# Predictions of a model fitted to DFT for possibly hypothetical materials

- SrGeTe2 (space group R3m): ML-r2SCAN+rVV10 and r2SCAN effective g33 along the optimum direction 124 mV m/N
- Zn2CaTeO6 (space group R3): ML-r2SCAN meta-GGA effective g33 along the optimum direction 83 mV m/N
- ZnIn2CS4 (space group Pmn21): ML-r2SCAN meta-GGA effective g33 along the optimum direction 64 mV m/N
- CuGa5S8 (space group F-43m): ML-r2SCAN meta-GGA effective g33 along the optimum direction 7 mV m/N
- ZnGaBS3Se (space group P1): ML-r2SCAN+rVV10 and r2SCAN effective g33 along the optimum direction 20 mV m/N
- CsAs (space group P-62m): ML-r2SCAN meta-GGA effective g33 along the optimum direction 68 mV m/N
- WMoLa4O12 (space group Pmn21): ML-r2SCAN meta-GGA effective g33 along the optimum direction 20 mV m/N
- N4H6CoO5 (space group Pmn21): ML-r2SCAN+rVV10 and HSE06 effective g33 along the optimum direction 120 mV m/N